Zr (P63/mmc), dilute Cu solute / ML-r2SCAN / impurity solution energy relative to its pure element: 0.58 eV
La2CaFeO6 (C2/m) / ML-r2SCAN+U and HSE06 / static relative permittivity: 26.2
cesium potassium sulfide (CsKS) (Pnma, no. 62) / ML-r2SCAN+rVV10 / formation energy per atom: -1.31 eV atom⁻¹
Ba3(CO3)Br4(011) (Pnma, no. 62) / ML-r2SCAN / surface energy γ: 0.29 J/m2
Sc18CrCuGe3B3(010) (Cmcm, no. 63) / ML-r2SCAN / work function: 3.26 eV
amorphous Y46Si31Nb23 oxide / an ML model of a learned potential / dens.: 4.43 g/cm³
spinel ZnCo2O4 / ML-r2SCAN / conduction-band effective mass: 0.99 m₀
gallium molybdenum nitride (GaMoN3) (P2_1, no. 4) / ML-r2SCAN / B_0: 78 GPa